Q: What does ML-r2SCAN+rVV10 give for CaZnF4(001) [I41/a] on AlInAs2(001) [P-4m2] [zincblende (100)] (remark: this method failed a lab check)?
A: The work of separation is 0.56 J/m².

Q: What does ML-r2SCAN+rVV10 give for P4/nmm BiOCl(001) on P3221 SiO2(10-10) (remark: this method failed a lab check)?
A: The work of separation is 0.99 J/m².